Neural-network predictions for known or invented materials (not calculations)

NbCrSr2O6 (P21/c); ML-HSE06 hybrid DFT; electronic zero-frequency reflectivity R(0): 0.134
Bi8VZr3 (Pma2); ML-r²SCAN+rVV10; volume: 26.2 Å³/atom
Bi5Ac2B3N5 (I4/mmm); ML-r²SCAN+rVV10; calculated density: 8.66 g/cm^3
In3Al2ScHf18 (P-31m); ML-r2SCAN meta-GGA; ε_2^inter(1.5 eV): 29.7
C12H13RbO2 (C2); ML-r²SCAN+rVV10; bulk modulus: 10 GPa
ReTi4HN3 (P3m1); ML-r²SCAN+rVV10; ε_2^inter(2 eV): 22.4
Sn4As3 contact to SiGe (001); ML-r²SCAN with HSE06 band edges (remark: this method failed a lab check); φ_Bp: 0.37 eV
ZrRbO3I (P21/m); ML-r²SCAN + spin-orbit coupling; spin-splitting coefficient α_VB: 0.0000 eV Å
AgCs2F3 (C2/c), Ti_Cs, in the growth that favours it most; ML-r²SCAN with HSE06 band edges (remark: further charges may be stable); charge-state -1 formation energy (E_F at the VB maximum): 8.70 eV
IrPdPt (P3m1); ML-r2SCAN meta-GGA; Fermi-surface rms average of v_F: 4.32 ×10⁵ m/s
Ca3Pd2 (I4/mmm); ML-r2SCAN meta-GGA; ε_2^inter(1.25 eV): 28.4
PtLaCa2O6 (P21/c); ML-r2SCAN meta-GGA; N(E_F): 0.320 per eV per atom
PdRaTeO6 (P312); ML-r2SCAN meta-GGA; C33: 120 GPa
InAl3Mg8La3Ca (P4/nmm); ML-r2SCAN meta-GGA; fraction of daylight transmitted by a 10-nm-thick film: 22.6 %
Hf3TaGaCu8Pt (P-3m1); ML-r2SCAN meta-GGA; net magnetization: 0.001 μ_B/atom
AlAg6Mg2 (P42/mnm); ML-r2SCAN meta-GGA; D(E_F): 0.256 per eV per atom
Ta2NiSe6 (C2/m); ML-r²SCAN+rVV10; cohesion energy calculated with SO coupling: 4.80 eV per atom
Cu3Zn2Y3Ca6O17 (Pnma), at 300 K; ML-r2SCAN meta-GGA; lattice contribution to the thermal conductivity with 100 nm grains: 2.37 W/(m K)
Fe6SeO12 (R-3), at 300 K; ML-r2SCAN meta-GGA; heat-capacity-weighted anharmonic phonon linewidth as a percentage of frequency: 2.27
BaSr9Cu7Pd3 (R3m); ML-r2SCAN meta-GGA; E_coh: 3.09 eV per atom
AlZnY (P-62m); ML-r2SCAN meta-GGA; C44: 80.5 GPa
LaGaO3 (010) with a V (110) overlayer; ML-r²SCAN+rVV10 (remark: this method failed a lab check); angle of contact: 78 deg
PtGaV6 (Pm-3); ML-r2SCAN meta-GGA; calculated density: 8.73 g/cm^3
BiIn6Zr4Se (Cmmm); ML-r2SCAN meta-GGA; minimum Drude plasma frequency over polarization directions: 2.13 eV
SnIr9Sb2 (P4/mmm); ML-r2SCAN meta-GGA; ratio of absorption cross-section to particle volume for a small sphere suspended in water at wavelengths of 400 to 700 nm: 7.31 μm²/μm³
Rh2ZnMgBa (Cmmm); ML-r2SCAN meta-GGA; Drude plasma energy (maximum over directions): 3.53 eV
ZnCaSrSbP (Cmc21); ML-r²SCAN+rVV10; predicted change in band gap per unit volumetric strain: 1.61 eV
BeCo2Fe (Fm-3m); ML-r2SCAN meta-GGA; ratio of absorption cross-section to particle volume for a small sphere suspended in water at wavelengths of 700 to 1350 nm: 5.04 μm²/μm³
AlO(OH) (R3m); ML-r2SCAN meta-GGA; vibrational free energy at 1000 K: -16 meV/atom
LaAs2Al2 (I4/mmm); ML-r2SCAN meta-GGA; C12: 56 GPa
ScMg2TaO6 (R3); ML-r2SCAN meta-GGA; average LO phonon energy: 84.0 meV
BiCu2Sr2P (P-6m2); ML-r²SCAN+rVV10; absorptive part ε_2 of the complex permittivity for 633 nm light: 15.8